largely disordered ZrMo on amorphous HfSiO4 with 4.5 O/nm² between them / ML-DFT-r2SCAN (remark: a learned potential made the glass; this method failed a lab check) / effective work function: 3.98 eV
PbBi2Te4 bilayer / ML-r2SCAN+rVV10 (remark: this method failed a lab check) / work of separation: 0.307 J/m²
Ho3Y4 intermetallic (Immm), (010) face / ML-DFT-PBEsol / surface energy: 1.02 J/m2
non-crystalline Si35.4Ca5.1Hf2.1O12.1N45.3 / ML-r2SCAN+rVV10 (remark: a learned potential made the glass) / formation energy: -1.53 eV/atom
Au3Zn deposited on a-HfO2, with 2 interfacial O atoms per nm² / ML-DFT-r2SCAN (remark: a learned potential made the glass) / unrelaxed work of separation: 2.26 J/m²
Sn (Fd-3m), dilute O solute / ML-DFT-r2SCAN / heat of solution from its element: -0.35 eV
yttrium iridium selenide (Y5IrSe4) (F-43m) / ML-r2SCAN+rVV10 / plasma frequency: 2.09 eV
K2HgSiO4 (I-4) / ML-r2SCAN+U / bulk modulus: 59 GPa
BaAg6Bi2 intermetallic (Im-3) / ML-r2SCAN+rVV10 / bulk modulus: 64 GPa
cesium mercury rhodium fluoride (CsHgRhF6) (P312) / ML-r2SCAN and HSE06 / electronic permittivity: 2.36
potassium lithium silver telluride (K2LiAgTe2) (Ibam) / ML-DFT-r2SCAN / electronic permittivity by r2SCAN: 5.07
ZrGe2O6 (C2/c), (11-1) face, from the bulk band edges / ML-DFT-r2SCAN / ionization energy: 8.65 eV
ordered Mg0.25Zn0.75S (Pmn2_1) / ML-r2SCAN and r2SCAN+rVV10 / electronic permittivity: 4.92
Sr2Pt3AuCe4 intermetallic (P-4m2) / ML-DFT-r2SCAN / plasma frequency: 1.89 eV
KTi6C4O4 (P21/m) / ML-DFT-r2SCAN (remark: without LO-TO splitting) / top optical phonon: 817 cm-1
Ra6ZnNi2W3O18 (Pmn2_1) / ML-r2SCAN+U / shear modulus: 59 GPa